Approximate values from a learned model

La2Yb2Te5 (C2/m, monoclinic) was studied in ML-r2SCAN+rVV10, where its plasma frequency ω_p equals 0.55 eV.

Within ML-r2SCAN+rVV10 with HSE06 band edges, Fm-3m Co2FeAl(110) on P63mc GaN(10-10) (remark: this method failed a lab check) is found to have an electron injection barrier of 1.29 eV.

Within ML-r2SCAN+rVV10, C14H14B2Bi2NiO8S4 (P-1) is found to have an average electron effective mass of 4.8 m₀.

In0.25Al0.125Ga0.625N/Al0.1875Ga0.8125N on AlN(0001) was studied in ML-HSE06 + SOC (remark: this method failed a lab check), where its valence band offset ΔE_v (positive if lower in Al0.1875Ga0.8125N) equals 0.41 eV.

Within ML-r2SCAN, Cu4SnTe4 (P-1, triclinic) is found to have a bulk resistivity at room temperature of 66 uOhm cm.

Within ML-r2SCAN+rVV10 with HSE06 band edges, KF (100) [Fm-3m] grown on SiC2N4 (110) [Pn-3m] is found to have a valence band offset ΔE_v (positive if lower in SiC2N4) of -0.45 eV.

Within ML-r2SCAN+rVV10, HfO2 (110) [Pca2_1] covered by CsCl (110) [Pm-3m] (remark: this method failed a lab check) is found to have an interfacial work of separation of 0.78 J/m2.

The (110) surface of CaCuTeF (P4/nmm, tetragonal) was studied in ML-r2SCAN, where its surface energy equals 0.45 J/m2.